Machine-learning estimates, not calculations

With estimated HSE06, we obtain for interstitial N immediately neighbouring the N-on-O substitution in o-HfO2 (Pca21) (remark: shallow levels aren't counted) a charge transition level (+4/+2) below the conduction band minimum of 4.68 eV. With estimated HSE, we obtain for a vanadium interstitial defect complexed with a Zn substitutional on Ga in GaP (remark: shallow levels aren't counted) a (+1/0) thermodynamic transition level below the conduction band edge of 1.17 eV. Calculations on an interstitial Be atom next to the Be interstitial in alpha-GaN with ML-HSE06 (remark: shallow levels aren't counted) yield a +2/+1 thermodynamic level below the CBM of 0.16 eV. With ML-predicted HSE06, we obtain for one S atom in an interstitial position with an empty Mo lattice site as its nearest neighbour in bulk 2H-MoS2 (remark: shallow levels aren't counted) a +1/0 level below the conduction band minimum of 1.28 eV. Calculations on the Cl interstitial directly beside an interstitial Na atom in α-Ge with estimated HSE06 (remark: shallow levels aren't counted) yield a +2/+1 thermodynamic level below the CBM of 0.34 eV. Calculations on silicon substituting for zirconium paired with a K_i interstitial in monoclinic ZrO2 with estimated HSE06 (remark: shallow levels aren't counted) yield a +1/0 transition level relative to the CBM (downward) of 0.61 eV. With ML-HSE06, we obtain for the Al_In-Re_In pair in bixbyite In2O3 (remark: shallow levels aren't counted) a transition level below conduction band (+4/+3) of 1.25 eV. Calculations on the Zr-on-Be substitution in the first coordination shell of Ti substituting for Be in wurtzite BeO with ML-HSE06 (remark: shallow levels aren't counted) yield an energy of the 0/-1 transition below the conduction band bottom of 1.42 eV. Calculations on a single Ca atom replacing Sn paired with a single Mg atom replacing Sn at nearest-neighbour distance in rutile SnO2 (P42/mnm) with estimated HSE06 (remark: shallow levels aren't counted) yield a distance of the -2/-3 level below the conduction band of 0.75 eV. Calculations on the first-neighbour pair formed by Zn at a site normally held by Al and a single O atom replacing Al in α-Al2O3 with estimated HSE06 (remark: shallow levels aren't counted) yield a CBM-referenced depth of ε(-5/-6) of 0.25 eV. With ML-predicted HSE06, we obtain for a complex of one Be atom in place of a host Si atom and Na at a site normally held by C at nearest-neighbour separation in 4H-SiC (P63mc) (remark: shallow levels aren't counted) a CBM-referenced depth of ε(+1/0) of 1.93 eV. With ML-HSE06, we obtain for the Nb_Al-Sc_Al pair in wurtzite AlN (remark: shallow levels aren't counted) a depth of the -1/-2 level below the CBM of 0.09 eV. With ML-HSE06, we obtain for an extra F atom between lattice sites and Sn at a site normally held by C side by side in diamond (remark: shallow levels aren't counted) a E_C − ε(0/-1) of 4.3 eV. With ML-predicted HSE06, we obtain for Ga on Zn's site next to interstitial F in B4 ZnO (remark: shallow levels aren't counted) a charge transition level (+1/0) below the conduction band minimum of 2.5 eV. Calculations on the Nb_Si-K_i complex in low quartz (SiO2) with surrogate HSE06 (remark: shallow levels aren't counted) yield a distance of the +2/+1 level below the conduction band of 4.28 eV. With estimated HSE06, we obtain for Nb at an In site next to P substituting for In in zinc-blende InP (remark: shallow levels aren't counted) a distance of the +4/+3 level below the conduction band of 1.27 eV. With ML-predicted HSE06, we obtain for Pt on Ge's site next to Sn on Ge's site in zinc-blende SiGe (F-43m) (an ordered alloy) (remark: shallow levels aren't counted) a CBM-referenced depth of ε(0/-1) of 0.42 eV. With ML-predicted HSE06, we obtain for a nearest-neighbor pair of a S atom occupying an O site and a C_Mg substitution in MgO (Fm-3m) (remark: shallow levels aren't counted) a CBM-referenced depth of ε(+2/0) of 2.32 eV. With estimated HSE06, we obtain for the I_Si-Pt_Si complex in silicon (remark: shallow levels aren't counted) a +2/+1 transition level relative to the CBM (downward) of 0.61 eV. Calculations on a vacancy of N next to interstitial Cu in h-BN (P63/mmc) with ML-estimated HSE06 (remark: shallow levels aren't counted) yield a distance of the -1/-2 level below the conduction band of 0.3 eV. Calculations on Te on O's site next to interstitial F in orthorhombic Si2N2O with estimated HSE06 (remark: shallow levels aren't counted) yield a E_C − ε(+2/+1) of 6.22 eV. With surrogate HSE06, we obtain for a Co_i interstitial beside the Se vacancy in zinc-blende ZnSe (remark: shallow levels aren't counted) a E_C − ε(+1/-1) of 0.45 eV. With estimated HSE06, we obtain for the Ge_Sr-Cu_i complex in tetragonal SrTiO3 (I4/mcm) (remark: shallow levels aren't counted) a ε(+4/+3) measured down from the conduction band edge of 1.95 eV. With ML-HSE06, we obtain for the Br_O-Sb_Ga pair in InGaZnO4 (P2/m) (an ordered alloy) (remark: shallow levels aren't counted) an energy of the +2/+1 transition below the conduction band bottom of 0.11 eV. Calculations on a nearest-neighbor pair of Ta substituting for Ga and As replacing a Ga atom in zinc-blende GaAs (F-43m) with ML-predicted HSE06 (remark: shallow levels aren't counted) yield a CBM-referenced depth of ε(+3/+2) of 1.29 eV. With ML-HSE06, we obtain for the Sc_Y-O_i pair in bixbyite Y2O3 (remark: shallow levels aren't counted) a E_C − ε(+2/+1) of 4.93 eV. Calculations on the Ca_Ga-Ta_Ga complex in GaSb-I with estimated HSE06 (remark: shallow levels aren't counted) yield a depth of the 0/-1 level below the CBM of 0.72 eV. With surrogate HSE06, we obtain for Ca on Si's site next to O on N's site in β-Si3N4 (remark: shallow levels aren't counted) a distance of the +1/0 level below the conduction band of 5.14 eV. With ML-HSE06, we obtain for the V_Ge-Na_i pair in rutile GeO2 (P42/mnm) (remark: shallow levels aren't counted) a ε(0/-2) measured down from the conduction band edge of 2.46 eV. Calculations on a complex of Sn occupying one Hf site and an extra Co atom between lattice sites at nearest-neighbour separation in hafnon, HfSiO4 with ML-predicted HSE06 (remark: shallow levels aren't counted) yield an energy of the +1/0 transition below the conduction band bottom of 2.68 eV. With ML-predicted HSE06, we obtain for C at an O site next to Li at a La site in A-type La2O3 (remark: shallow levels aren't counted) a distance of the -3/-4 level below the conduction band of 1.14 eV. With ML-estimated HSE06, we obtain for Ti at a site normally held by Ga adjacent to Fe at a site normally held by Ga in β-Ga2O3 (C2/m) (remark: shallow levels aren't counted) a transition level below conduction band (0/-1) of 0.14 eV.